monoclinic HfVO4 [P2/c]
functional: ML-r2SCAN
heat of formation: -3.23 eV/atom

indium in molybdenum at 450 K
functional: ML-r2SCAN
Gibbs free energy of grain boundary segregation: -0.95 eV

orthorhombic Mg6Au5(1 0 0) [Immm]
functional: ML-r2SCAN
E_surf: 0.91 J/m²

Ga4Sb3As [I-42m]
functional: ML-r2SCAN+rVV10
Tr(κL)/3 of the isotopically pure material at 300 K (BTE, r2SCAN functional): 23.1 W/(m·K)

cubic BaF2(110)/orthorhombic Cd2GeAs4(100) heterojunction
functional: ML-r2SCAN+rVV10 with HSE06 band edges
band offset VBM(BaF2) − VBM(Cd2GeAs4): -4.74 eV

hexagonal Nb2AlC(0001)/PbFCl-type NdOCl(001) interface
functional: ML-r2SCAN+rVV10
remark: this method failed a lab check
work per unit area to separate the interface into two free surfaces: 0.99 J/m²

Ti3Fe/a-HfO2
functional: ML-r2SCAN
remark: a learned potential made the glass; this method failed a lab check
Φm,eff: 3.54 eV

single-layer PtS2 contacted by ZrSiSe
functional: ML-r2SCAN+rVV10 with HSE06 band edges
remark: this method failed a lab check
Schottky barrier Φn: 0.79 eV

hexagonal GaN(11-20)/orthorhombic CaH2(100) heterojunction
functional: ML-r2SCAN+rVV10 with HSE06 band edges
band offset VBM(GaN) − VBM(CaH2): 0.48 eV

MgZn2Te3 [Cc]
functional: ML-r2SCAN+rVV10
Tr(κL)/3 of the isotopically pure material at 300 K (BTE, r2SCAN functional): 11.8 W/(m·K)

cubic BaO(100)/cubic Y2Ti2O7(100) heterojunction
functional: ML-r2SCAN+rVV10 with HSE06 band edges
band offset VBM(BaO) − VBM(Y2Ti2O7): 1.34 eV

amorphous Te-Sr-S (3 at.% Sr and 3 at.% S, balance Te)
functional: ML-r2SCAN+rVV10
remark: a learned potential made the glass
modulus of elasticity in tension: 19.4 GPa

orthorhombic Mg2HgAs2 [Ibca], La-on-Hg substitution (LaHg)
functional: ML-DD-RSH-CAM
remark: further charges may be stable
donor level (1+/0) above Ev: 0.97 eV

cubic Fr3FeH6 [Fm-3m]
functional: ML-PBEsol
G-modulus: 8.5 GPa

indium in titanium at 550 K
functional: ML-r2SCAN
Gibbs free energy of grain boundary segregation: -0.23 eV

orthorhombic Zr3AuN(1 5 0) [Cmcm]
functional: ML-PBEsol
E_surf: 1.99 J/m²

monoclinic Ba12SiSnH22 [P21/c]
functional: ML-HSE06
predicted bandgap energy: 1.52 eV

orthorhombic CuZn3GaS5(1 1 0) [C2221]
functional: an ML model of the study of adsorption in HSE06+D4 (starting from r2SCAN+rVV10's structures)
energy change on sulfur adsorption using the HSE06 hybrid functional with Grimme's D4 dispersion: 0.77 eV

amorphous SiO2/HfO2 with an oxide layer of Al, at 3.6×10¹⁴ cations/cm²
functional: ML-r2SCAN
remark: a learned potential made the glass; this method failed a lab check; the HfO2 is largely crystalline
threshold voltage shift: 0.200 V

triclinic B8H8N4O2 [P-1]
functional: ML-HSE06
predicted bandgap energy: 5.72 eV

WP2 [Cmc21], (010) surface
functional: ML-r2SCAN
meta-GGA (r2SCAN) adsorption energy for *S: -0.99 eV

hexagonal lanthanum gallate(10-11) [P63/mmc], from the bulk band edges
functional: ML-HSE06
E_vac − E_VBM: 5.84 eV

Ir [Fm-3m], dilute In solute
functional: ML-r2SCAN
heat of solution with respect to the pure elemental solute: 0.51 eV

orthorhombic Mn4ZnGa3 [Pmmm]
functional: ML-r2SCAN
G-modulus: 61 GPa